Estimates from a network trained on simulations for materials that may not exist (not simulated directly)

When amorphous Si70P24Ba4Na2 oxide is calculated with ML-r²SCAN with HSE06's shift (remark: a learned potential made the glass; this method failed a lab check), the predicted Tauc gap is 7.4 eV. We ran ML-r²SCAN with HSE06's shift on a-B29.2La10.8O60 (remark: a learned potential made the glass; this method failed a lab check) and found that its predicted Tauc gap is 6.6 eV.